| Formula | Symmetry | Case | Method | Remark | Result |
|---|---|---|---|---|---|
| P | Cmce | dilute Si substitutional (Si$_{\mathrm{P}}$) | ML-r2SCAN+rVV10 | - | ΔH$_{sol}$ (elemental solute reference) 0.36 eV |
| Sc8MnVSi2Te19 | Pca21 | - | ML-r2SCAN+rVV10 | - | plasma energy 0.86 eV |
| Ca2Pd7Al | P4/mmm | - | ML-r2SCAN meta-GGA | - | shear modulus G 38.3 GPa |
| Th$_{3}$Co$_{2}$Sc$_{4}$ intermetallic | P-62m | - | ML-r2SCAN meta-GGA | - | shear modulus G 26.9 GPa |
| bismuth in silver at 650 K | - | - | ML-r2SCAN meta-GGA | - | GB segregation free energy -0.32 eV |
| LiPbGdO4 | P4122 | (110) surface | ML-r2SCAN meta-GGA | - | E$_{surf}$ 0.85 J m⁻² |
| CaNiO$_{12}$Sb$_{4}$ | Pnma | - | ML-HSE06, on the structure from r2SCAN | - | optical permittivity ε$_{opt}$ 3.82 |
| La$_{2}$CrIrN$_{4}$ (lanthanum chromium iridium nitride) | I4$_{1}$/acd | - | ML-r2SCAN meta-GGA | - | predicted band-gap energy 0.00 eV |
| Sn | Fd-3m | dilute Pt impurity | ML-r2SCAN meta-GGA | - | ΔH$_{sol}$ (elemental solute reference) 0.07 eV |
| Sc$_{3}$ZnIn$_{3}$Ca$_{2}$ intermetallic | P-62m | - | ML-r2SCAN meta-GGA | - | shear modulus G 36.9 GPa |
| AlF$_{3}$(01−12) (rhombohedral trifluoride type) with a Li(110) overlayer | - | - | ML-r2SCAN+rVV10 with HSE06 band edges | - | Schottky barrier height for electrons 2.01 eV |
| a-Si$_{36.5}$W$_{2.7}$O$_{20.1}$N$_{40.7}$ | - | - | ML-r2SCAN+rVV10 | a learned potential made the glass | per-atom formation energy -1.56 eV/atom |
| CrPd$_{3}$Ag$_{4}$ intermetallic | P4/mmm | - | ML-r2SCAN meta-GGA | - | plasma energy 4.61 eV |
| SiO2 | P3221 | interstitial Na | ML-r2SCAN with HSE06 band edges | further charges may be stable | (+/0) defect level above the top of the valence band 6.59 eV |
| Ta$_{2}$Co/CdS(10-10) | - | - | ML-r2SCAN with HSE06 band edges | this method failed a lab check | Schottky barrier height for electrons 0.09 eV |
| Ca$_{2}$K$_{2}$UO$_{6}$ (calcium potassium uranium oxide) | C2/m | - | ML-r2SCAN meta-GGA | - | hole effective mass m$_{h}$* 4.8 m_e |
| Cs2BiF6 | Fm-3m | (100) surface | ML-r2SCAN meta-GGA | - | ionization potential (IP) 5.91 eV |
| VN(100)/WS$_{2}$ monolayer | - | - | ML-r2SCAN+rVV10 with HSE06 band edges | this method failed a lab check | Schottky barrier height for electrons 0.30 eV |
| NaO$_{6}$ReSi | C2/c | - | ML-r2SCAN meta-GGA | - | high-frequency dielectric constant ε$_{∞}$ (r2SCAN) 3.46 |
| a-Sn-Ta-Zn-O (cation ratio Sn:Ta:Zn = 50:38:12) | - | - | ML-r2SCAN+rVV10 | a learned potential made the glass | elastic modulus 112 GPa |
| bromine in copper at 500 K | - | - | ML-r2SCAN meta-GGA | - | GB segregation free energy -1.15 eV |
| rhombohedral BiFeO$_{3}$(11-20) on top of eulytite-type Bi$_{4}$Ge$_{3}$O$_{12}$(100) | - | - | ML-r2SCAN+rVV10 | this method failed a lab check | work per unit area to separate the interface into two free surfaces 1.42 J m⁻² |
| As$_{2}$IrMoPd$_{7}$Y | P1 | - | ML-r2SCAN meta-GGA | - | shear modulus G 50 GPa |
| GaAs$_{0.0625}$P$_{0.375}$Sb$_{0.5625}$–AlSb$_{0.6875}$As$_{0.3125}$ heterointerface on ZnS(001) | - | - | ML-HSE06 + spin-orbit coupling | this method failed a lab check | conduction band offset (second layer relative to the first layer) -0.37 eV |
| Mg(0001)/BiOI monolayer | - | - | ML-r2SCAN+rVV10 | - | unrelaxed W$_{sep}$ 0.25 J m⁻² |
| SrIn2As2 | P63/mmc | - | ML-r2SCAN and r2SCAN+rVV10 | - | optical permittivity ε$_{opt}$ 11.9 |
| amorphous Si53B26Na21 oxide | - | - | ML-r2SCAN+rVV10 | a learned potential made the glass | per-atom formation energy -2.76 eV/atom |
| tetragonal O$_{4}$ReTl | - | - | ML-r2SCAN meta-GGA | - | shear modulus G 8.9 GPa |
| AuGa/AlGaN$_{2}$(0001) | - | - | ML-r2SCAN with HSE06 band edges | this method failed a lab check | Schottky barrier height for electrons 1.74 eV |
| Cl$_{2}$H$_{15}$N$_{3}$Si$_{10}$Zn | P-1 | - | ML-r2SCAN+rVV10 | - | electron effective mass 2.34 m_e |
| MnAl$_{2}$BiAs$_{3}$ (manganese aluminum bismuth arsenide) | Cm | substitutional Pb on the Bi site (Pb$_{\mathrm{Bi}}$) | ML-r2SCAN+rVV10 with HSE06 band edges | further charges may be stable | (0/−) defect level above the top of the valence band 0.11 eV |
| TiCoIn intermetallic | P-62m | - | ML-r2SCAN meta-GGA | - | ρ(300 K) 114 uOhm cm |